This document contains no calculations or measurements, only machine-learned estimates of what each named method would give. Some random noise has been added.

The ML-predicted HSE06 result for the binding energy (neutral pair relative to its separate neutral parts, positive if bound) of one Bi atom in place of a host In atom and the vanadium-on-In substitution side by side in In2O3 is about 0.8 eV.
[ML-predicted HSE06] The binding energy (cost of moving the two defects far apart, all species neutral) for the Mg-on-Ga substitution and one Cr atom in place of a host Ga atom in adjacent positions in the crystalline InGaZnO4, with Ga and Zn ordered in rows lattice is about 1.5 eV.
We report the ML-predicted HSE06 neutral-pair binding energy (positive when the pair is more stable than its separate neutral parts) for a single Na interstitial and the Al interstitial side by side in ZnS (F-43m) as about 1.54 eV.
The predicted pair binding energy for the Pt_Al substitutional defect and a single Mo interstitial side by side in Al2O3 (C2/m) (remark: all defects neutral), using ML-predicted HSE06, is 3.3 eV.
Turning to the nearest-neighbour pair of substitutional Bi on the O site and the Ca-on-Ge substitution in GeO2 (P3121) (remark: all defects neutral), the ML-predicted HSE06 defect-pair binding energy amounts to 5.6 eV.
For the binding energy (energy released when two neutral defects form a neutral pair) of the nearest-neighbour pair of Pd substituting for Zn and Mn on the Zn sublattice in ZnSe (F-43m), ML-predicted HSE06 yields 1.55 eV.
For the nearest-neighbour pair of an extra Cr atom between lattice sites and Be at a site normally held by Ti in rutile TiO2, ML-predicted HSE06 gives the pair stabilization energy (energy saved by combining two neutral defects into a neutral complex) as 5.33 eV.
When F on the O sublattice directly beside S at an interstitial site in BeO (P63mc) is treated with ML-predicted HSE06, the pair binding strength (energy by which the neutral pair lies below its separate neutral constituents) is about 4.6 eV.
Method: ML-predicted HSE06; property: pair binding energy (energy of the isolated neutral defects minus that of the neutral pair); structure: the 1NN complex of S at a site normally held by O with one As atom in place of a host O atom in hafnon, HfSiO4; value: -0.1 eV.
Turning to substitutional Ba on the Zn site immediately neighbouring a single O atom replacing S in zinc-blende ZnS, the ML-predicted HSE06 pair binding strength (energy by which the neutral pair lies below its separate neutral constituents) amounts to 1.5 eV.
ML-predicted HSE06 puts the pairing energy (isolated neutral defects minus neutral pair, positive if bound) for an interstitial C atom and a single W interstitial on neighbouring sites in bulk hexagonal BN at 4.2 eV.
With ML-predicted HSE06, the pair stabilization energy (energy saved by combining two neutral defects into a neutral complex) for a pair of adjacent defects in crystalline InGaZnO4, with Ga and Zn ordered in rows comprising the Si_Ga substitutional defect and a vacancy left by a missing Ga atom is 3.37 eV.
According to ML-predicted HSE06, the pair binding strength (energy by which the neutral pair lies below its separate neutral constituents) for the 1NN complex of an extra Ta atom between lattice sites with an extra Pd atom between lattice sites in zinc-blende ZnS equals about 1.4 eV.
